# ML estimates for real and hypothetical materials (not simulated directly)

Calculations on interstitial H in InN (P63mc) with ML-HSE (remark: further charges may be stable) yield a (0/+) donor level above the valence band of 0.63 eV.